formula & method & remark & W_sep [J/m2] \\
\hline
Si3Ge (112) [diamond structure (110)]/CdP2 (110) & ML-r²SCAN+rVV10 & this method failed a lab check & 1.43 \\
Pnma ZrGe(110) on P4/nmm BaZrN2(001) & ML-r²SCAN+rVV10 & this method failed a lab check & 1.29 \\
R-3m YOF(0001) on Cmcm YSi(010) & ML-r²SCAN+rVV10 & this method failed a lab check & 0.78 \\
ZrGeTe4 (010)/CuAlSe2 (110) & ML-r²SCAN+rVV10 & this method failed a lab check & 0.22 \\